Estimates for ideal, clean interfaces

{"compound": "hexagonal Ti5Si3(0001)/cubic ZnS(111)A interface", "method": "ML-predicted r2SCAN+rVV10", "remark": "this method failed a lab check: work of separation", "work of interfacial separation [J/m^2]": 2.34}
{"compound": "tetragonal Mo2B(001)/cubic RuS2(100) interface", "method": "ML-predicted r2SCAN+rVV10", "remark": "this method failed a lab check: work of separation", "work of interfacial separation [J/m^2]": 3.84}
{"compound": "Cmcm DyCl3(021) on Fm-3m Cs2SnCl6(110)", "method": "ML-predicted r2SCAN+rVV10", "work of interfacial separation [J/m^2]": 0.17}
{"compound": "cubic Mo(110)/tetragonal Pt3Ge(211) interface", "method": "ML-predicted r2SCAN+rVV10", "work of interfacial separation [J/m^2]": 4.71}
{"compound": "cubic LuRh2(100)/orthorhombic Na2PtO2(011) interface", "method": "ML-predicted r2SCAN+rVV10", "remark": "this method failed a lab check: work of separation", "work of interfacial separation [J/m^2]": 1.6}
{"compound": "cubic YP(100)/cubic Pd13Te3(100) interface", "method": "ML-predicted r2SCAN+rVV10", "work of interfacial separation [J/m^2]": 2.21}
{"compound": "P6/mmm ZrB2(0001) on Fm-3m LaSe(100)", "method": "ML-predicted r2SCAN+rVV10", "work of interfacial separation [J/m^2]": 2.67}
{"compound": "P-4m2 InGaSb2(100) [zincblende (110)] on F-43m HfPdSn(100)", "method": "ML-predicted r2SCAN+rVV10", "work of interfacial separation [J/m^2]": 1.56}
{"compound": "cubic Co3O4(100)/cubic Cu3TaSe4(100) interface", "method": "ML-predicted r2SCAN+rVV10", "work of interfacial separation [J/m^2]": 1.28}
{"compound": "cubic ScSb(100)/cubic OsSi(100) interface", "method": "ML-predicted r2SCAN+rVV10", "remark": "this method failed a lab check: work of separation", "work of interfacial separation [J/m^2]": 2.45}
{"compound": "Pnnm RuP2(010) on P-3m1 Ba5Ta4O15(0001)", "method": "ML-predicted r2SCAN+rVV10", "work of interfacial separation [J/m^2]": 0.39}
{"compound": "C2/c BiVO4(010) on Fdd2 Sr3As4(110)", "method": "ML-predicted r2SCAN+rVV10", "work of interfacial separation [J/m^2]": 0.91}
{"compound": "hexagonal Pd2Si(11-21)/hexagonal Tc(10-11) interface", "method": "ML-predicted r2SCAN+rVV10", "work of interfacial separation [J/m^2]": 4.21}
{"compound": "monoclinic MoO2(10-1)/tetragonal V3B2(100) interface", "method": "ML-predicted r2SCAN+rVV10", "work of interfacial separation [J/m^2]": 3.43}
{"compound": "cubic Cu(111)/cubic HoTl(110) interface", "method": "ML-predicted r2SCAN+rVV10", "work of interfacial separation [J/m^2]": 2.57}
{"compound": "cubic Cu(100)/cubic SrMg(100) interface", "method": "ML-predicted r2SCAN+rVV10", "work of interfacial separation [J/m^2]": 2.11}
{"compound": "Fd-3m NdMg2(110) on F-43m InP(110)", "method": "ML-predicted r2SCAN+rVV10", "remark": "this method failed a lab check: work of separation", "work of interfacial separation [J/m^2]": 1.98}
{"compound": "cubic SrMg(100)/cubic RuAl(110) interface", "method": "ML-predicted r2SCAN+rVV10", "work of interfacial separation [J/m^2]": 2.59}
{"compound": "monoclinic NdS2(100)/orthorhombic GeS(100) interface", "method": "ML-predicted r2SCAN+rVV10", "work of interfacial separation [J/m^2]": 0.46}
{"compound": "rhombohedral RbTbS2(10-14)/orthorhombic Ca2SiO4(010) interface", "method": "ML-predicted r2SCAN+rVV10", "work of interfacial separation [J/m^2]": 0.94}
{"compound": "Cmc21 SrBi2Ta2O9(100) on P-4m2 InGaP2(001) [zincblende (100)]", "method": "ML-predicted r2SCAN+rVV10", "work of interfacial separation [J/m^2]": 1.44}
{"compound": "cubic ScPd3(111)/cubic MgAg(111) interface", "method": "ML-predicted r2SCAN+rVV10", "work of interfacial separation [J/m^2]": 2.54}
{"compound": "hexagonal Hf5Al3N(10-10)/monoclinic Ga2Se3(010) interface", "method": "ML-predicted r2SCAN+rVV10", "remark": "this method failed a lab check: work of separation", "work of interfacial separation [J/m^2]": 1.75}
{"compound": "cubic Pd3Sn(110)/tetragonal CuAlS2(101) interface", "method": "ML-predicted r2SCAN+rVV10", "remark": "this method failed a lab check: work of separation", "work of interfacial separation [J/m^2]": 1.52}
{"compound": "tetragonal Mo2B(211)/cubic NaCl(100) interface", "method": "ML-predicted r2SCAN+rVV10", "remark": "this method failed a lab check: work of separation", "work of interfacial separation [J/m^2]": 0.6}
{"compound": "Fm-3m ZrC(100) on P63/mmc Be(10-10)", "method": "ML-predicted r2SCAN+rVV10", "work of interfacial separation [J/m^2]": 2.45}
{"compound": "R-3m TlBiTe2(0001) on Cmc21 Rb2Se3(110)", "method": "ML-predicted r2SCAN+rVV10", "work of interfacial separation [J/m^2]": 0.4}